Provenance: each value below was estimated by a machine-learned model emulating the named method, and none was calculated or measured. Some random noise has been added.

The ML-r2SCAN value of the interface segregation energy for one W atom in an interstitial position at the plane of contact between Ga and Si(001) (remark: an idealized interface) is -1.78 eV.
When the Ru (hcp)/Ge(001) interface with an interstitial Na atom (remark: an idealized interface) is treated with ML-r2SCAN, the dopant segregation energy is -1.4 eV.
The ML-r2SCAN functional places the bulk-to-interface transfer energy (dopant energy at the best interface site minus that in the semiconductor) for substitutional Be at the interface that Ge(001) forms with Ir (remark: an idealized interface) at about -1.0 eV.
Based on ML-r2SCAN, the interface segregation energy for interstitial Pt placed at the Sc-on-Ge(111) interface (remark: an idealized interface) is estimated at -3.17 eV.
The segregation energy (negative when the best interface site is more stable than a site inside the semiconductor) obtained with ML-r2SCAN for the Ti/Ge(001) interface with a single Zn interstitial (remark: an idealized interface) is -2.7 eV.
Next is W at an interstitial site at the plane of contact between V3Ir and Si(001) (remark: an idealized interface), where ML-r2SCAN puts the best-site segregation energy (interface minus semiconductor interior) at -2.7 eV.
Here the interface segregation energy (referenced to the dopant inside the semiconductor, negative if the best interface site attracts it) for an interface between NbC (rock salt) and Si(001) containing one Ag atom in an interstitial position (remark: an idealized interface) is given by ML-r2SCAN as -1.6 eV.
We consider one Zn atom in an interstitial position in the interfacial region of ScGa2/Si(001) (remark: an idealized interface), for which the ML-r2SCAN segregation energy (minimum dopant energy over interface sites minus its energy within the semiconductor) is -2.1 eV.
The predicted interfacial segregation energy for an extra Pd atom between lattice sites at the interface of Ge(111) with an overlayer of BaSi (relaxed from COD 2311051) (remark: an idealized interface), using ML-r2SCAN, is -1.7 eV.
What does ML-r2SCAN give for the interface segregation energy of Te at a site normally held by Ge where Hf2Si meets Ge(001) (remark: an idealized interface)? -2.0 eV.
The ML-r2SCAN segregation energy (energy change on moving the dopant from inside the semiconductor to its most stable interface site) for an interstitial Pd atom where PdCu3 (relaxed from COD 5910109) meets Si(110) (remark: an idealized interface) is -2.10 eV.
In ML-r2SCAN, the interface segregation energy (lowest-energy interface site minus semiconductor bulk site) associated with substitutional As on the Ge site at the plane of contact between Ta and Ge(001) (remark: an idealized interface) is -1.3 eV.
If ML-r2SCAN is used for one P atom in place of a host Si atom at the boundary between SiGe(001) and a film of Lu (remark: an idealized interface), the resulting segregation energy (negative when the best interface site is more stable than a site inside the semiconductor) is -2.0 eV.
Applied to As at a site normally held by Ge located at the Ge(110)/Ti5Si3 (Mn5Si3 type) boundary (remark: an idealized interface), ML-r2SCAN gives the dopant segregation energy (positive if the dopant prefers the semiconductor interior to every interface site) as about -1.37 eV.
Method: ML-r2SCAN; property: energy of segregation (dopant at the optimal interface site minus dopant in the semiconductor); structure: C on the Si sublattice at the interface between Hf5Ga3 and Si(001) (remark: an idealized interface); value: -1.64 eV.
ML-r2SCAN segregation energy for the As-on-Si substitution in the interfacial region of Cr3Si/Si(110) (remark: an idealized interface): -0.2 eV.
The ML-r2SCAN number for the dopant segregation energy (best interface site relative to the semiconductor interior, negative if the interface is preferred) of the Cl_i defect in the interfacial region of ErS (relaxed from COD 1527342)/SiGe(110) (remark: an idealized interface) is -4.5 eV.
For Fe at an interstitial site at the junction of amorphous Al0.6Si0.4O1.7 and Si(001) (remark: an idealized interface; a learned potential made the glass), the ML-r2SCAN segregation energy (final minus initial energy as the dopant leaves the semiconductor interior for the best interface site) is 0.1 eV.
